Learned estimates of DFT results

Calculations on BAs (110) with a ScGa overlayer with ML-r2SCAN meta-GGA yield an interfacial energy γ of -0.3 J/m2.

With ML-r²SCAN+rVV10, we obtain for RbLi₂TlCl₆ (space group Cm) an effective mass of a hole (m*_h) of 4 m0.